Machine-learning estimates, not calculations

ML-predicted r2SCAN+rVV10 predicts that P-62m TaN(10-10) on Cmcm HfSi2(010) has an ideal work of separation of 3.68 J m⁻².